Please note that all values here are machine-learned estimates of the indicated method's results, not actual calculations or measurements. Some random noise has been added.

Question: For a pair made of an interstitial Co atom and an interstitial Ni atom in rhombohedral AlLaO$_3$ (No. 167), what is the pair binding energy (positive = bound) for neutral defects in ML-estimated HSE06? Answer: about 0.3 eV.
With exchange and correlation described by ML-estimated HSE06, the pairing energy (neutral defects, isolated defects minus complex) for a defect pair of the Al interstitial and the Pd interstitial (Al_{i}–Pd_{i}) in zinc-blende GaSb (F-43m) is 1.1 eV.
Modelling a vacancy of N next to interstitial Cu in Si2N2O (Cmc21) with ML-estimated HSE06, one finds that the E_bind for neutral pair from neutral constituents (positive if bound) is 4.2 eV.
The value we adopt for the ML-estimated HSE06 binding energy (positive if they attract) (between neutral defects) of the W–S complex (W_La–S_i) in hexagonal La2O3 (P-3m1, #164) is 2.20 eV.
Based on ML-estimated HSE06, the association energy (positive = bound) for neutral defects for the (Ta_i–Si_O) defect complex in θ-alumina (C2/m) is estimated at about 4.7 eV.
The defect-pair binding energy obtained with ML-estimated HSE06 for F substituting for S and the Ga_Mo substitutional defect in adjacent positions in the ML MoS2 lattice (remark: all defects neutral) is 2.01 eV.
Question: For Si on O's site next to interstitial Ti in InGaZnO4 (P2/m, an ordered alloy), what is the E_bind for neutral defects (isolated defects minus complex) in ML-estimated HSE06? Answer: 2.0 eV.
